rubidium yttrium fluoride (RbYF₄) (Pnma) by ML-r²SCAN → high-frequency dielectric constant 2.23
NaLiSc2Hf4S12 (Cm) by ML-r²SCAN → high-frequency dielectric constant 6.02
Ba2UNbSbO9 (I41md) by ML-PBEsol+U → high-frequency dielectric constant 5.33
mercury beryllium selenide (HgBeSe₂) (Cm) by ML-HSE06 → high-frequency dielectric constant 7.42
cesium iridium hydride (Cs₃Ir₂H₉) (I4/mmm) by ML-r²SCAN → high-frequency dielectric constant 3.24
KBaScMoO₆ (P6₃mc) by ML-r²SCAN → high-frequency dielectric constant 4.37
indium titanium iridium oxide (InTiIrO₆) (P4₂nm) by ML-r²SCAN → high-frequency dielectric constant 9.5
Sr4Ti3O10 (I4/mmm) by ML-HSE06 → high-frequency dielectric constant 4.71
K₃Ti₂H₄Se₃O₁₅ (P2₁/m) by ML-HSE06 → high-frequency dielectric constant 2.85
zinc magnesium fluoride (Zn₂MgF₆) (P-42m) by ML-r2SCAN+U and HSE06 → high-frequency dielectric constant 2.11
Zn₂Cu₆HgGe₃Se₁₂ (P3₁21) by ML-r²SCAN → ion-clamped dielectric constant (r²SCAN) 12.1
Ca₈In₁₅SbO₃₂ (R-3m) by ML-r2SCAN+U → high-frequency dielectric constant 3.89